At the ML-DD-r2SCANH with spin-orbit coupling level, La$_6$WS$_{12}$ in R$\bar{3}$ shows a predicted bandgap energy of 1.8 eV.
According to ML-hybrid DFT (HSE06), Zr6Bi3BrAs2 in C2/m has a predicted bandgap energy of 0.0 eV.
At the ML-hybrid DFT (HSE06) level, KAgH$_2$ in P6$_3$/mmc shows a predicted bandgap energy of 2.7 eV.
At the ML-hybrid DFT (HSE06) level, Zn$_2$Si$_2$SbAs$_3$ in C2 shows a predicted bandgap energy of 1.4 eV.
According to ML-hybrid DFT (HSE06), Sr$_5$BiCuTi$_5$O$_{18}$ in P3 has a predicted bandgap energy of 2.0 eV.
At the ML-hybrid DFT (HSE06) level, Ta$_4$Si$_3$ in Fmmm shows a predicted bandgap energy of 0.0 eV.
According to ML-hybrid DFT (HSE06), SnV$_3$O$_8$ in P2$_1$/m has a predicted bandgap energy of 2.2 eV.
At the ML-HSE06+D3 level, Ba(BCl$_4$)$_2$ in P4/nnc shows a predicted bandgap energy of 6.8 eV.
At the ML-G0W0 with spin-orbit coupling level, Ag$_3$AuSiO$_4$ in P$\bar{1}$ shows a predicted bandgap energy of 1.9 eV.
According to ML-hybrid DFT (HSE06), tetragonal K3MnH5 in I4/mcm, No. 140 has a predicted bandgap energy of 4.2 eV.
According to ML-hybrid DFT (HSE06), Hg7P6Cl4 in P21/c has a predicted bandgap energy of 2.3 eV.
At the ML-hybrid DFT (HSE06) level, Zr$_4$Cd$_2$N in P$\bar{3}$1m shows a predicted bandgap energy of 0.0 eV.
At the ML-DD-r2SCANH level, SrZnAl$_2$S$_5$ in I4/mcm shows a predicted bandgap energy of 4.4 eV.
At the ML-HSEsol level, BaCa$_{16}$Hg$_{15}$Te$_{32}$ in P1 shows a predicted bandgap energy of 1.5 eV.
According to ML-hybrid DFT (HSE06), Ba$_3$P$_2$O$_2$S$_6$ in P$\bar{3}$m1 has a predicted bandgap energy of 2.9 eV.
According to ML-HSEsol, AuScO$_2$ in P6$_3$/mmc has a predicted bandgap energy of 3.0 eV.